crystal & symmetry & theory & elastic constant (C66) [GPa] \\
\hline
C11H10Br2N4OZn & Fdd2 & ML-r²SCAN+rVV10 & 5.1 \\
Ba$_{2}$MnO$_{2}$F$_{2}$ & P-4m2, tetragonal & ML-r²SCAN & 36.0 \\
K$_{3}$Cu$_{3}$Sn$_{2}$Pd$_{2}$Au$_{6}$S$_{21}$ & C2/m, monoclinic & ML-r²SCAN+rVV10 & 14.5 \\
Y2Pd3Ag4 & C2/m & ML-r²SCAN & 47.3 \\
Mg2Ag2In & P4/mbm & ML-r²SCAN & 31.5 \\
RbTlBr$_{4}$ & Pnna, orthorhombic & ML-r²SCAN+rVV10 & 5.2 \\
Ru$_{2}$IrInB & P4/mmm, tetragonal & ML-r²SCAN & 106.5 \\
CaPt$_{2}$Au$_{3}$ & Cc, monoclinic & ML-r²SCAN & 42.1 \\
CaInNi & Pnma, orthorhombic & ML-r²SCAN & 30.8 \\
Nb$_{2}$MoZn & P4/mmm, tetragonal & ML-r²SCAN & 80.4 \\
VZnIr6 & P4/mmm & ML-r²SCAN & 202.9 \\
Ba$_{4}$CuAg$_{2}$ & C2/m, monoclinic & ML-r²SCAN & 8.8 \\
Sr$_{4}$LaFe$_{4}$CrS$_{15}$ & Cm, monoclinic & ML-r²SCAN+U & 24.8 \\
Gd$_{3}$Ag$_{12}$AuF$_{24}$ & P4/mmm, tetragonal & ML-r²SCAN & 15.2 \\
Nb$_{3}$Ag$_{2}$Ga$_{3}$ & Immm, orthorhombic & ML-r²SCAN & 81.6 \\
AlNi$_{3}$SbAu & Cmmm, orthorhombic & ML-r²SCAN & 58.6 \\
BaAgSi$_{3}$ & I4mm, tetragonal & ML-r²SCAN & 44.7 \\
HfCuAu2 & Pmmn & ML-r²SCAN & 36.5 \\
Bi2MgMnO6 & Cm & ML-r²SCAN+U & 56.5 \\
Sr$_{2}$MnPt$_{4}$Si$_{3}$ & P-4m2, tetragonal & ML-r²SCAN & 16.4 \\
CoTa$_{4}$Mo$_{5}$ & P4/mmm, tetragonal & ML-r²SCAN & 69.3 \\
C$_{24}$H$_{28}$B$_{2}$I$_{16}$O$_{2}$Sr & P-1, triclinic & ML-r²SCAN+rVV10 & 7.3 \\
MgZnSi & Pnma & ML-r²SCAN & 26.3 \\
Ac13Gd3O24 & C2 & ML-r²SCAN and HSE06 & 44.8 \\